These calculated values have been blurred a little, so none is exact

θ-Al₂O₃ in C2/m, no. 12, N_O–N_O pair; approximate HSE06; triple donor level (3+/2+) above Ev 0.92 eV
monoclinic ZrO₂, V_O–Ti_Zr pair; approximate HSE06; double donor level (2+/+) above Ev 3.56 eV
monoclinic HfO2 in P21/c, Sc on Hf's site next to interstitial Cu; approximate HSE06; double donor level (2+/+) above Ev 0.88 eV
HfZrO₄ in Pc, no. 7, Ta_Hf–C_O pair, modeled as an ordered alloy; approximate HSE06; transition level (3+/-) above Ev 3.19 eV
c-In₂O₃, Oᵢ–Hᵢ pair; approximate HSE06; double donor level (2+/+) above Ev 1.28 eV
4H-SiC, V_Si–N_C pair; approximate HSE06 (remark: N_C–v_Si can rearrange into a lower defect); acceptor level (0/-) above Ev 1.41 eV